Estimates, from a fitted model

For each compound: ML-estimated volume per atom [Å³]; ML-estimated coefficient of thermal conductivity [W/(m K)]; ML-estimated Young modulus [gigapascals]
Cs4O21I, 19.39 0.77 15.7
NaH6AuSr5P3O, 18.12 1.27 66
NdBaNiN4, 15.51 3.35 112
Ag2C4FH10O7P2, 10.37 0.73 22.1
Ba5NbN5, 22.3 1.29 62
Y6Sn4Pd13, 18.84 11.3 99
NaHMoO3, 11.43 3.29 91
K3Pb2F7, 19.12 0.99 34.9
LaRh5, 17.38 22.9 189
Nb5Ge4Pd4, 15.75 7.5 197
Tb4EuAsS9, 21.9 0.93 84
CsF5LiNbO, 16.23 0.88 36.2
RbNaSiB3HO8, 11.93 1.54 67
KTi4V3CoS7, 16.60 2.53 126
ZnSiCu2, 13.06 67 141
KY2SeO3F5, 14.83 1.50 71